Compound	Method	Remark	Schottky barrier to the conduction band [eV]
Y2Au in contact with diamond(100)	ML-r2SCAN with HSE06 band edges	this method failed a lab check	4.41
AuIn2 on β-Ga2O3(100)	ML-r2SCAN with HSE06 band edges	this method failed a lab check	0.42
VNi3 on Si(111), with segregated W	ML-r2SCAN with HSE06 band edges	this method failed a lab check	0.56
PdCu3 in contact with diamond(100)	ML-r2SCAN with HSE06 band edges	this method failed a lab check	4.42
Zr3Ir on Si(111)	ML-r2SCAN with HSE06 band edges	this method failed a lab check	0.28
RuO2 in contact with BAs(001)	ML-r2SCAN with HSE06 band edges	this method failed a lab check	1.46
ScAl3 in contact with ZnO(0001)	ML-r2SCAN with HSE06 band edges	this method failed a lab check	-0.62
Rh2P in contact with Si(110), with La segregated at the interface	ML-r2SCAN with HSE06 band edges	this method failed a lab check	0.50
MgLa in contact with AlP(001)	ML-r2SCAN with HSE06 band edges	this method failed a lab check	0.24
YZn12 on Ge(111)	ML-r2SCAN with HSE06 band edges	this method failed a lab check	0.50
MoNi3 in contact with Ge(110)	ML-r2SCAN with HSE06 band edges	this method failed a lab check	0.54
ZrCr2 in contact with InP(110)	ML-r2SCAN with HSE06 band edges	this method failed a lab check	0.30